Estimated by a model fitted to DFT

ML-DFT-r2SCAN predicts that Ca migration by the interstitial mechanism in BN (space group F-43m) (zinc-blende, charge +2) has a migration barrier of 1.96 eV.
estimated DFT-HSE06 gives Pt_i migration in bixbyite Sc2O3 (2+ charge state) a migration barrier of 1.96 eV.
ML-estimated DFT-r2SCAN gives V_Au-mediated Sn_Au diffusion in fcc Au a migration barrier of 0.77 eV.
ML-predicted DFT-r2SCAN predicts that Ba migration by the interstitial mechanism in Ga2O3 (space group C2/m) (β-phase, charge +2) has a migration barrier of 1.14 eV.